Estimates for ideal, clean interfaces

Cmmm Nb5B6(010) on Pmn21 Te2SO7(010) was studied in estimated r2SCAN+rVV10 (remark: this method failed a lab check: work of separation), where its work of separation equals 1.07 J/m².
the I4_1md NbP(001)/P4/mmm FePt(101) interface was studied in estimated r2SCAN+rVV10, where its work of separation equals 4.43 J/m².
Within estimated r2SCAN+rVV10, I4/mmm WSi2(101) on Fd-3m ZnGa2O4(100) (remark: this method failed a lab check: work of separation) is found to have a work of separation of 2.41 J/m².
Fm-3m LaS(100) on Fddd TiSi2(010) was studied in estimated r2SCAN+rVV10, where its work of separation equals 1.57 J/m².